Surrogate-model predictions for known or invented materials (not simulated directly).

Q: What does ML-DFT-HSE06 give for AgMg5O6 (C2/m)?
A: The estimated band gap is 1.7 eV.

Task: estimate the ML-DFT-HSE06 result for Hg4MgIn2S8 (I-4m2, #119).
Answer: estimated band gap 1.5 eV

Task: estimate the ML-DFT-HSE06 result for Sr2CaH2O2 (I4/mmm, #139).
Answer: estimated band gap 4.5 eV

Q: What does ML-DFT-HSE06 give for C8H8DyNO9 (P-1, #2) (remark: 4f levels left out)?
A: The estimated band gap is 4.2 eV.